Rough figures, taken from calculations and perturbed at random.

The approximate HSE06 + SOC value of the CBO (Al₀.₆₂₅Ga₀.₃₇₅As − Ge) for the Ge–Al₀.₆₂₅Ga₀.₃₇₅As heterointerface, coherently strained to (110)-oriented Ge (remark: this method failed a lab check: barrier for electrons) is about 0.2 eV.
The approximate HSE06 + SOC value of the CBO (AlAs₀.₅Sb₀.₅ − In₀.₃₇₅Al₀.₆₂₅As) for the In₀.₃₇₅Al₀.₆₂₅As–AlAs₀.₅Sb₀.₅ heterointerface, coherently strained to (110)-oriented InP is about 0.3 eV.
The table lists the approximate HSE06 + SOC CBO (Si₀.₉₆₈₇₅Sn₀.₀₃₁₂₅ − Si₀.₇₅Ge₀.₂₅) for Si0.75Ge0.25/Si0.96875Sn0.03125 on Si0.75Ge0.25(001) as about -0.2 eV.
The entry for Hg0.3125Cd0.6875S0.4375Te0.5625/MgSe0.4375Te0.5625 on GaSb(001) records the approximate HSE06 + SOC CBO (MgSe₀.₄₃₇₅Te₀.₅₆₂₅ − Hg₀.₃₁₂₅Cd₀.₆₈₇₅S₀.₄₃₇₅Te₀.₅₆₂₅) as about 1.54 eV.
In the approximate HSE06 + SOC description of In0.3125Al0.5Ga0.1875As0.0625P0.9375/GaAs on GaAs(001), the CBO (GaAs − In₀.₃₁₂₅Al₀.₅Ga₀.₁₈₇₅As₀.₀₆₂₅P₀.₉₃₇₅) is 0.18 eV.
The approximate HSE06 + SOC number for the CBO (Mg₀.₁₂₅Zn₀.₈₇₅O − Mg₀.₂₅Zn₀.₇₅O) of Mg0.25Zn0.75O/Mg0.125Zn0.875O on Mg0.25Zn0.75O(0001) is about -0.2 eV.
The entry for the AlAs₀.₅P₀.₅–In₀.₃₁₂₅Ga₀.₆₈₇₅P heterointerface, coherently strained to (110)-oriented AlAs₀.₅P₀.₅ records the approximate HSE06 + SOC CBO (In₀.₃₁₂₅Ga₀.₆₈₇₅P − AlAs₀.₅P₀.₅) as about 0.59 eV.
In approximate HSE06 + SOC, the CBO (In₀.₃₇₅Al₀.₆₂₅As − In₀.₅Al₀.₅As) associated with the In₀.₅Al₀.₅As–In₀.₃₇₅Al₀.₆₂₅As heterointerface, coherently strained to (001)-oriented InP is about 0.24 eV.
